Predictions of a model fitted to DFT for possibly hypothetical materials (not first-principles results).

When CdS0.8125Te0.1875/GaAs0.625Sb0.375 on InP(110) is calculated with ML-HSE06+SOC (remark: this method failed a lab check), the barrier height for holes going from CdS<sub>0.8125</sub>Te<sub>0.1875</sub> to GaAs<sub>0.625</sub>Sb<sub>0.375</sub> is -1.19 eV.
We ran ML-HSE06+SOC on In<sub>0.25</sub>Ga<sub>0.75</sub>As<sub>0.1875</sub>P<sub>0.8125</sub>/AlGaAs (Al fraction 0.4375) (substrate: GaAs(001)) (remark: this method failed a lab check) and found that its barrier height for holes going from In<sub>0.25</sub>Ga<sub>0.75</sub>As<sub>0.1875</sub>P<sub>0.8125</sub> to Al<sub>0.4375</sub>Ga<sub>0.5625</sub>As is -0.07 eV.